ML-DFT (r2SCAN) gives amorphous SiO2/HfO2 with an oxide layer of Sm, at 3.6×10¹⁴ cations/cm² (remark: a learned potential made the glass; this method failed a lab check; the HfO2 is largely crystalline) a threshold shift of -0.492 V.

ML-DFT (r2SCAN) predicts that an amorphous SiO2/HfO2 gate stack with 75% La–25% C oxide dipole layer (remark: a learned potential made the glass; this method failed a lab check; the HfO2 is largely crystalline) has a threshold shift of -0.615 V.

ML-DFT (r2SCAN) gives amorphous SiO2/HfO2 with an oxide layer of 50% Gd and 50% Sn, at 3.6×10¹⁴ cations/cm² (remark: a learned potential made the glass; this method failed a lab check; the HfO2 is largely crystalline) a threshold shift of -0.231 V.

ML-DFT (r2SCAN) predicts that an amorphous SiO2/HfO2 gate stack with 75% W–25% Eu oxide dipole layer (remark: a learned potential made the glass; this method failed a lab check; the HfO2 is largely crystalline) has a threshold shift of -0.247 V.

ML-DFT (r2SCAN) gives amorphous SiO2/HfO2 with an oxide layer of 75% Sn and 25% Na (remark: a learned potential made the glass; this method failed a lab check; the HfO2 is largely crystalline) a threshold shift of -0.449 V.

ML-DFT (r2SCAN) gives an amorphous SiO2/HfO2 gate stack with 75% Dy–25% Ce oxide dipole layer (remark: a learned potential made the glass; this method failed a lab check; the HfO2 is largely crystalline) a threshold shift of -0.437 V.

ML-DFT (r2SCAN) predicts that amorphous SiO2/HfO2 with an oxide layer of 75% Ba and 25% Pm (remark: a learned potential made the glass; this method failed a lab check; the HfO2 is largely crystalline) has a threshold shift of -1.193 V.

ML-DFT (r2SCAN) gives an amorphous SiO2/HfO2 gate stack with 50% Mg–50% Sc oxide dipole layer (remark: a learned potential made the glass; this method failed a lab check; the HfO2 is largely crystalline) a threshold shift of -0.256 V.

ML-DFT (r2SCAN) gives an amorphous SiO2/HfO2 gate stack with 75% Cs–25% Mo oxide dipole layer (remark: a learned potential made the glass; this method failed a lab check; the HfO2 is largely crystalline) a threshold shift of -1.741 V.

ML-DFT (r2SCAN) predicts that an amorphous SiO2/HfO2 gate stack with 50% Sr–50% Y oxide dipole layer (remark: a learned potential made the glass; this method failed a lab check; the HfO2 is largely crystalline) has a threshold shift of -0.839 V.

ML-DFT (r2SCAN) gives amorphous SiO2/HfO2 with an oxide layer of 75% Cs and 25% Sn (remark: a learned potential made the glass; this method failed a lab check; the HfO2 is largely crystalline) a threshold shift of -1.749 V.

ML-DFT (r2SCAN) gives an amorphous SiO2/HfO2 gate stack with 75% B–25% Mg oxide dipole layer (remark: a learned potential made the glass; this method failed a lab check; the HfO2 is largely crystalline) a threshold shift of -0.269 V.

ML-DFT (r2SCAN) predicts that an amorphous SiO2/HfO2 gate stack with 50% Ca–50% Ti oxide dipole layer (remark: a learned potential made the glass; this method failed a lab check; the HfO2 is largely crystalline) has a threshold shift of -0.442 V.

ML-DFT (r2SCAN) gives an amorphous SiO2/HfO2 gate stack with 50% Ho–50% Tm oxide dipole layer (remark: a learned potential made the glass; this method failed a lab check; the HfO2 is largely crystalline) a threshold shift of -0.293 V.

ML-DFT (r2SCAN) predicts that an amorphous SiO2/HfO2 gate stack with 75% Sr–25% Y oxide dipole layer (remark: a learned potential made the glass; this method failed a lab check; the HfO2 is largely crystalline) has a threshold shift of -1.012 V.

ML-DFT (r2SCAN) gives an amorphous SiO2/HfO2 gate stack with 50% V–50% Sr oxide dipole layer (remark: a learned potential made the glass; this method failed a lab check; the HfO2 is largely crystalline) a threshold shift of -0.637 V.